Estimates, from a fitted model

# ML-estimated fundamental gap [eV]; ML-estimated Young modulus [GPa]; ML-estimated formation enthalpy [eV/at.]
Ge1.9Fe0.1Sb2Te2S3 (R-3m, No. 166): 0.91 48.5 -0.27
SmBSO2: 3.82 72 -2.84
KTa0.999Mo0.001O3 (potassium tantalum molybdenum oxide): 3.49 305 -2.93
BaHgGeSe3.2O0.8: 2.38 42.9 -1.14
Cs5P5FeCl6O13: 3.31 31.7 -2.32
Gd0.33Tb0.67VO4 (gadolinium terbium vanadium oxide): 3.52 126 -3.16
Ti0.9V0.1O2: 2.80 228 -3.20
Na2Se10Pd: 1.47 24.5 -0.37
PrFeTe3 (praseodymium iron telluride): 0.13 61 -0.91
KLuP2Se5.4Te0.6: 2.03 28.4 -0.88
BaNaZn3As3 (barium sodium zinc arsenide): 0.68 64 -0.63
CsCl0.98Br0.02: 8.05 23.6 -2.31
Tl2SeBr6: 2.04 21.9 -0.54
Rb2TiBr2Cl4: 1.95 20.1 -1.95
Y3ZnScO7 (yttrium zinc scandium oxide): 5.04 178 -3.56
OsP1.96As0.04: 1.13 368 -0.54
MnTi2Se6 (manganese titanium selenide): 0.28 49.8 -1.02
MoS1.56Te0.44: 1.61 89 -0.82
ScTlS0.3Se1.7: 1.02 65 -1.40
CuGa0.2Cr0.8S2 (copper gallium chromium sulfide) (R-3m, No. 166): 1.09 97 -0.71
K1.98Li0.02AgSnSe4: 1.77 25.4 -0.80
Na3SCl: 3.82 41.8 -1.57
K2TiNa2S4 (potassium titanium sodium sulfide): 2.86 23.5 -1.48
CsBi3(IO2)2: 2.50 43.9 -1.28